Predictions of a model fitted to DFT for possibly hypothetical materials (not calculations):

1. titanium nickelide (100) surface [Pm-3m]: ML-r²SCAN E$_{surf}$ 2.34 J/m²
2. Ra$_{3}$In$_{2}$O$_{6}$ [I4/mmm]: ML-HSE06 estimated bandgap 1.79 eV
3. Cs$_{2}$K$_{2}$Co$_{3}$Pd$_{3}$ [Immm]: ML-r²SCAN bulk resistivity at room temperature 51 μΩ-cm
4. LiSmSi$_{2}$O$_{6}$ (201) surface [C2/c]: ML-r²SCAN E$_{surf}$ 1.08 J/m²